Surrogate-model predictions for real and hypothetical materials.

1. orthorhombic Mg₂Be₄Ga₃Ag₃Se₁₂(110) surface [Pmn2₁]: ML-r2SCAN+rVV10 surface energy 0.5 J/m2